Rough figures, taken from calculations and perturbed at random.

[approximate r2SCAN+rVV10 with HSE06 band edges] The electron barrier for I41md NbP(103) on P21/c La2Si2O7(100) (remark: this method failed a lab check: a barrier's change between two metals on one substrate) is 4.87 eV.
With approximate HSE06, the energy relative to the main interface site (in place of Ga, in the second atomic layer of GaAs) for the Zn-for-Al or Zn-for-Ga substitution at the heterointerface of Al0.5Ga0.5As on (001)-oriented GaAs (incorporated dose: 1.56x10^14 at/cm2) is about -0.01 eV.
Approximate HSE06 + SOC predicts the hole barrier from the first layer into the second for the In0.1875Al0.5Ga0.3125As/Ga0.1875Al0.8125P interface, (001) orientation, at the in-plane lattice constant of GaAs to be 0.75 eV.
Going by approximate HSE06, the migration barrier (along [0 0 1]) for Al hopping between interstitial positions in zircon-type ZrSiO4 (I4_1/amd, tetragonal, triply positive) should be 0.06 eV.
This section concerns the Va_Ga-B_Ga complex in wurtzite GaN (remark: B_Ga–v_Ga can rearrange into a lower defect), whose transition level above valence band (+1/0) in approximate HSE06 is about 0.34 eV.
In the case of substitutional Ga on Si site 1 (1 Ge and 3 Si neighbors) in layer 2 of the a-Ti0.33(Si,Ge)0.67/Si0.5Ge0.5 interface (sample 4), the segregation energy from the bulk from approximate HSE06 + SOC is -1.10 eV.
Approximate HSE06 puts the transition level above valence band (+3/+2) for the Zr_La-Ge_La complex in hexagonal La2O3 (remark: the host may rearrange around Ge_La–Zr_La(+3)) at 1.0 eV.
In the approximate r2SCAN+rVV10 description of the TiTe2–monolayer ZrNCl interface, the unrelaxed work of separation is about 0.3 J/m².
If you need the solute-vacancy binding energy (positive if they attract) for the Ga–vacancy pair moving on the Ir sublattice in fcc Ir (Fm-3m, cubic), approximate r²SCAN gives 0.16 eV.
We report the approximate r2SCAN+rVV10 with HSE06 band edges hole barrier for P-6m2 TaN(10-10) on Pc Ag2ZnSiO4(010) (remark: this method failed a lab check: a barrier's change between two metals on one substrate) as about 2.14 eV.
Turning to the C_i-P_Si complex in diamond cubic Si (Fd-3m, cubic), the approximate HSE06 transition level below conduction band (+1/0) amounts to about 0.88 eV.
Approximate r²SCAN predicts the metastable transition level above valence band (-1/-2) for the O_i-Zr_La complex in hexagonal La2O3 to be 4.46 eV.
The approximate r2SCAN+rVV10 with HSE06 band edges result for the hole barrier of a β-W(111) contact on rhombohedral Sb2Te3(0001) (remark: this method failed a lab check: a barrier's change between two metals on one substrate) is 0.56 eV.
For Al on Y's site next to interstitial H in cubic Y2O3 (Ia-3), the binding energy (positive if they attract) (between neutral defects) at the approximate HSE06 level of theory is -0.16 eV.
